crystal  symmetry  theory  result
orthorhombic Al₂Ag₃Mg  Cmcm  ML-r²SCAN  interband ε2 (2 eV) 23.4
tetragonal Bi₂Sr₂FrNa  P4mm  ML-r²SCAN+rVV10  predicted least direct gap 0.82 eV
monoclinic Ga₂AuPd₈  C2/m  ML-r²SCAN  absorption of a small sphere in water (400 to 700 nm) 19.3 μm²/μm³
trigonal NiSc₂Y₃  P-3m1  ML-r²SCAN  states at Fermi level with spin-orbit coupling 0.95 per eV per atom
monoclinic Sc₆GeSi₂Te₃  C2/m  ML-r²SCAN+rVV10  unscreened plasma energy of free electrons 2.24 eV
trigonal Al₂SrGe₂O₈  P-3c1  ML-r²SCAN  vibrational free energy (100 K) 77.9 meV/atom
Cs2ScInBr6  R-3  ML-r²SCAN+rVV10  predicted band gap with spin-orbit coupling 2.34 eV
Hf24Ge15Bi  Imm2  ML-r²SCAN  interband ε2 (1.25 eV) 24.2
Ba10HfTi5N4O4  Pm  ML-r²SCAN  interband ε2 (1.5 eV) 9.5
Pb2RhF7  P21/c  ML-r²SCAN shifted to the HSE06 gap  onset of direct absorption at 10 per μm 5.32 eV
monoclinic HfLaF₇  P2₁/c  ML-r²SCAN  universal anisotropy index 3.2
monoclinic TcSrCl₆  C2/m  ML-r²SCAN+rVV10  electron density of states mass 6.9 m_e